Machine-learning estimates, not calculations

Task: estimate the surrogate HSE06 result for Ga on Ge's site next to Li on Ge's site in diamond-cubic Ge in Fd-3m.
Answer: E_b (Ga_{Ge}⁻ + Li_{Ge}⁻ + h⁺ → (Ga_{Ge}–Li_{Ge})⁻, energy released on pairing) 0.41 eV

Q: What does estimated HSE06 give for a S_{O}-Y_{Ti} pair in rutile titanium(IV) oxide in P4₂/mnm, no. 136?
A: The E_b (neutral pair from neutral constituents, energy released on pairing) is 0.73 eV.

Task: estimate the estimated HSE06 result for a Nb_{Hf}-Fᵢ pair in m-hafnium(IV) oxide.
Answer: E_b (Nb_{Hf}⁻ + Fᵢ⁻ → (Nb_{Hf}–Fᵢ)²⁻, energy released on pairing) -0.03 eV

Q: What does estimated HSE06 give for a Hf_{Ga}-Liᵢ pair in ZB gallium monoarsenide?
A: The E_b (neutral pair from neutral constituents, energy released on pairing) is -0.01 eV.

Q: What does ML-HSE06 give for a Sn_{In}-Crᵢ pair in bixbyite diindium trioxide in Ia3̄, no. 206?
A: The E_b (Sn_{In}⁺ + Crᵢ²⁺ → (Sn_{In}–Crᵢ)³⁺, energy released on pairing) is -0.69 eV.

Task: estimate the ML-estimated HSE06 result for a Cd_{Ga}-P_{Ga} pair in wurtzite gallium mononitride.
Answer: E_b (Cd_{Ga}⁻ + P_{Ga}²⁺ → (Cd_{Ga}–P_{Ga})⁺, energy released on pairing) 1.18 eV

Q: What does surrogate HSE06 give for a C_{N}-Cu_{Si} pair in sinoite (disilicon dinitride oxide)?
A: The E_b (E_F at midgap, energy released on pairing) is -0.06 eV.

Q: What does estimated HSE06 give for interstitial K next to interstitial Li in α-quartz SiO2 in P3221?
A: The E_b (neutral pair from neutral constituents, energy released on pairing) is 3.83 eV.

Task: estimate the ML-predicted HSE06 result for Se on N's site next to interstitial H in wurtzite AlN in P63mc.
Answer: E_b (neutral pair from neutral constituents, energy released on pairing) 3.84 eV

Q: What does ML-HSE06 give for a C_{Ga}-Fᵢ pair in cubic gallium monophosphide?
A: The E_b (C_{Ga}⁻ + Fᵢ⁻ → (C_{Ga}–Fᵢ)²⁻, energy released on pairing) is 0.12 eV.

Task: estimate the ML-estimated HSE06 result for Sc on Si's site next to Se on C's site in 4H-SiC in P63mc.
Answer: E_b (Sc_{Si}⁻ + Se_{C}²⁺ → (Sc_{Si}–Se_{C})⁺, energy released on pairing) 1.48 eV

Q: What does surrogate HSE06 give for a B_{Zr}-N_{O} pair in HfZrO₄ (hafnium zirconate) in Pc, no. 7 (alloy in an ordered configuration)?
A: The E_b (neutral pair from neutral constituents, energy released on pairing) is 2.15 eV.

Task: estimate the ML-predicted HSE06 result for an Ag_{Si}-Niᵢ pair in diamond cubic elemental silicon in Fd3̄m, no. 227.
Answer: E_b (Ag_{Si}⁺ + Niᵢ⁰ → (Ag_{Si}–Niᵢ)⁺, energy released on pairing) 0.84 eV

Q: What does estimated HSE06 give for a Cl_{O}-Nᵢ pair in B4 zinc monoxide?
A: The E_b (Cl_{O}⁺ + Nᵢ⁻ → (Cl_{O}–Nᵢ)⁰, energy released on pairing) is 0.59 eV.

Task: estimate the ML-estimated HSE06 result for a Niᵢ-Oᵢ pair in corundum (aluminum(III) oxide).
Answer: E_b (Niᵢ²⁺ + Oᵢ⁺ → (Niᵢ–Oᵢ)³⁺, energy released on pairing) 0.04 eV

Q: What does ML-predicted HSE06 give for a Be_{Sn}-F_{O} pair in alpha-tin(II) oxide in P4/nmm, no. 129?
A: The E_b (Be_{Sn}⁰ + F_{O}⁺ → (Be_{Sn}–F_{O})⁺, energy released on pairing) is 0.3 eV.